Formula, Space group, Method, Cohesive energy of the solid [eV atom⁻¹]
Ba2Pd6ZnAl, C2/m, ML-r²SCAN, 4.0